Surrogate-model predictions

3C-GaP, nickel-yttrium pair (Ni<sub>i</sub>–Y<sub>Ga</sub>) by ML-predicted DFT-HSE06 (remark: shallow levels aren't counted) => transition level above valence band (+1/0) 0.57 eV
4H-SiC [P63mc], O on C's site next to interstitial Co by ML-estimated DFT-HSE06 => binding energy (positive if they attract) (O_C(0) + Co_i(0) → O_C–Co_i(0)) 1.46 eV
cuprite Cu<sub>2</sub>O, diffusion of interstitial germanium, q = +2 by ML-estimated DFT-r2SCAN => migration barrier 0.67 eV
wurtzite AlN [P63mc], Nb on Al's site next to Sn on Al's site by ML-DFT-HSE06 => binding energy (positive if they attract) (between neutral defects) 0.96 eV
wurtzite GaN [P63mc], S on N's site next to Sr on Ga's site by ML-predicted DFT-HSE06 (remark: shallow levels aren't counted) => transition level above valence band (+1/0) 0.39 eV
corundum (Al<sub>2</sub>O<sub>3</sub>), lithium-chlorine pair (Li<sub>Al</sub>–Cl<sub>O</sub>) by estimated DFT-HSE06 => binding energy (positive if they attract) (Cl_O(+1) + Li_Al(+1) → Cl_O–Li_Al(+2)) 1.43 eV
anatase TiO2 [I41/amd], La on Ti's site next to Mo on Ti's site by estimated DFT-HSE06 => binding energy (positive if they attract) (Fermi level at the host's own trapped hole's level) -0.27 eV
MgO [Fm-3m, No. 225], nitrogen-lithium pair (N<sub>i</sub>–Li<sub>Mg</sub>) by surrogate DFT-HSE06 => binding energy (positive if they attract) (Li_Mg(-1) + N_i(0) → Li_Mg–N_i(-1)) 0.37 eV
alpha-quartz SiO<sub>2</sub> [P3<sub>2</sub>21, No. 154], vacancy-bromine pair (v<sub>Si</sub>–Br<sub>O</sub>) by ML-DFT-HSE06 (remark: shallow levels aren't counted) => transition level above valence band (+1/0) 1.99 eV
cubic ZnSe, niobium-beryllium pair (Nb<sub>Zn</sub>–Be<sub>Zn</sub>) by ML-DFT-HSE06 (remark: shallow levels aren't counted) => transition level above valence band (+1/0) 1.94 eV
HfO2 [P21/c], W migration by the interstitial mechanism, monoclinic, charge +6 by estimated DFT-HSE06 => migration barrier 2.39 eV
ordered Hf<sub>0.5</sub>Zr<sub>0.5</sub>O<sub>2</sub> [Pc, No. 7], fluorine-scandium pair (F<sub>i</sub>–Sc<sub>Zr</sub>), ordered alloy phase by ML-predicted DFT-HSE06 => binding energy (positive if they attract) (between neutral defects) 0.97 eV
beta-Ga2O3 [C2/m], Lu on Ga's site next to interstitial Be by estimated DFT-HSE06 => binding energy (positive if they attract) (Lu_Ga(0) + Be_i(+2) → Lu_Ga–Be_i(+2)) 0.06 eV
2H-MoS2 [P63/mmc], Li on Mo's site next to interstitial vanadium (V, which isn't a vacancy) by estimated DFT-HSE06 => binding energy (positive if they attract) (Li_Mo(-2) + vanadium_i(+1) → Li_Mo–vanadium_i(-1)) 2.95 eV
bulk 2H-WS<sub>2</sub>, diffusion of interstitial arsenic, q = -1 by ML-estimated DFT-r2SCAN => migration barrier 0.98 eV
hexagonal La<sub>2</sub>O<sub>3</sub> [P-3m1, No. 164], silicon-carbon pair (Si<sub>O</sub>–C<sub>La</sub>) by ML-estimated DFT-HSE06 (remark: shallow levels aren't counted) => transition level above valence band (-5/-7) 4.96 eV
zircon-type HfSiO<sub>4</sub>, diffusion of interstitial gold, q = +3 by ML-predicted DFT-r2SCAN => migration barrier 0.9 eV
diamond cubic Si [Fd-3m, No. 227], silicon-copper pair (Si<sub>i</sub>–Cu<sub>i</sub>) by ML-estimated DFT-HSE06 (remark: shallow levels aren't counted) => transition level above valence band (0/-1) 0.95 eV
fcc Au, vacancy-mediated oxygen diffusion on the gold sublattice by ML-predicted DFT-r2SCAN => migration barrier 0.4 eV
BAs [F-43m], Cu migration by the interstitial mechanism, zinc-blende, charge 0 by ML-estimated DFT-r2SCAN => migration barrier 1.07 eV
ZB GaAs, lithium-chlorine pair (Li<sub>i</sub>–Cl<sub>As</sub>) by surrogate DFT-HSE06 => binding energy (positive if they attract) (Cl_As(0) + Li_i(+1) + 2 e⁻ → Cl_As–Li_i(-1)) 0.35 eV
beta-Si<sub>3</sub>N<sub>4</sub>, pair made of an interstitial vanadium atom and lithium replacing silicon by estimated DFT-HSE06 => binding energy (positive if they attract) (Fermi level at the valence band's top) 2.25 eV
2H-WSe<sub>2</sub> [P6<sub>3</sub>/mmc, No. 194], nitrogen-indium pair (N<sub>Se</sub>–In<sub>W</sub>) by surrogate DFT-HSE06 (remark: shallow levels aren't counted) => transition level above valence band (-2/-3) 1.2 eV
zinc-blende ZnTe, vacancy-mediated titanium diffusion on the zinc sublattice, q = 0 by surrogate DFT-r2SCAN => migration barrier 1.41 eV
InP [F-43m], Re migration by the vacancy mechanism, zinc-blende, on In's site, paired with a vacancy of In, charge -3 by estimated DFT-r2SCAN => migration barrier 2.05 eV
InGaZnO<sub>4</sub> [P2/m, No. 10], vacancy-silicon pair (v<sub>Ga</sub>–Si<sub>Zn</sub>), ordered alloy phase by ML-predicted DFT-HSE06 => binding energy (positive if they attract) (between neutral defects) 4.52 eV
wurtzite ZnO [P6<sub>3</sub>mc, No. 186], sulfur-arsenic pair (S<sub>O</sub>–As<sub>O</sub>) by ML-predicted DFT-HSE06 => binding energy (positive if they attract) (As_O(+3) + S_O(0) → As_O–S_O(+3)) 0.91 eV
ZrSiO4 [I41/amd], Pd migration by the interstitial mechanism, zircon-type, charge 0 by ML-DFT-r2SCAN => migration barrier 0.14 eV
diamond-cubic Ge [Fd-3m], O on Ge's site next to P on Ge's site by ML-DFT-HSE06 => binding energy (positive if they attract) (between neutral defects) 1.32 eV
cubic Sc2O3 [Ia-3], S on O's site next to interstitial C by estimated DFT-HSE06 => binding energy (positive if they attract) (Fermi level at mid-gap) 0.83 eV
monoclinic ZrO<sub>2</sub>, vacancy-mediated silicon diffusion on the oxygen sublattice, q = 0 by surrogate DFT-r2SCAN => migration barrier 2.54 eV
diamond (C), oxygen-cadmium pair (O<sub>C</sub>–Cd<sub>C</sub>) by estimated DFT-HSE06 (remark: shallow levels aren't counted) => transition level below conduction band (0/-1) 3.13 eV